Values estimated by a neural network for possibly hypothetical materials (not simulated directly)

| Crystal | Method | Interface energy per unit area [J m⁻²] |
|---|---|---|
| BeTe(110) covered by ZrRu | ML-r2SCAN meta-GGA | 0.7 |
| YIn3 on BAs(001) | ML-r2SCAN meta-GGA | 0.2 |
| ZnTe(001) covered by TiSb | ML-r2SCAN meta-GGA | 0.7 |
| AlN(0001) covered by BeAu | ML-r2SCAN meta-GGA | 1.2 |
| BeTe(110) covered by W<sub>2</sub>B | ML-r2SCAN meta-GGA | 2.3 |
| Cd<sub>2</sub>SeTe(001) covered by VPd<sub>3</sub> | ML-r2SCAN meta-GGA | 0.6 |
| ZnO(0001) covered by TaRu | ML-r2SCAN meta-GGA | -1.2 |
| GaP(001) covered by LaTe | ML-r2SCAN meta-GGA | 0.3 |